These calculated values have been blurred a little, so none is exact

baddeleyite (zirconium dioxide), Si(Zr)–N(O) pair by approximate HSE (remark: N_O–Si_Zr(+5) can rearrange into a lower defect; N_O–Si_Zr(+5) may not be converged; N_O–Si_Zr(+4) has rearranged away from the named sites) → transition level ε(5+/4+) measured down from the CBM 4.94 eV
bixbyite indium(III) oxide in Ia-3, #206, Fᵢ–Ga(In) pair by approximate HSE (remark: Ga_In–F_i can rearrange into a lower defect) → transition level ε(0/-) measured down from the CBM 1.49 eV
zircon-type hafnium orthosilicate, F(O)–Al(Si) pair by approximate HSE (remark: Al_Si–F_O(-2) has rearranged away from the named sites; the host may rearrange around Al_Si–F_O(-2)) → transition level ε(0/2-) measured down from the CBM 0.65 eV
4H-silicon carbide, P(Si)–O(C) pair by approximate HSE → transition level ε(3+/2+) measured down from the CBM 2.88 eV
α-quartz SiO2 in P3221, B on Si's site next to interstitial Li by approximate HSE → transition level ε(+/0) measured down from the CBM 7.25 eV
cubic yttria in Ia-3, #206, V(O)–Al(Y) pair by approximate HSE → transition level ε(0/-) measured down from the CBM 0.24 eV
diamond-cubic Ge in Fd-3m, vacancy of Ge next to interstitial F by approximate HSE → transition level ε(+/0) measured down from the CBM 0.8 eV
IGZO (InGaZnO₄) in P2/m, #10, V(In)–N(O) pair, compositionally ordered alloy by approximate HSE → transition level ε(+/0) measured down from the CBM 0.61 eV